Within ML-r²SCAN, NiPd₆Zn intermetallic (P4/mmm) is found to have an estimated Eg of 0.00 eV.
Within ML-r2SCAN+rVV10, Au₂GeMoO₆ (C222₁) is found to have an estimated Eg of 0.35 eV.
Within ML-r²SCAN, natroxalate (sodium oxalate) is found to have an estimated Eg of 4.12 eV.
Within ML-r²SCAN, MgMo2O4 (Fd-3m) is found to have an estimated Eg of 1.23 eV.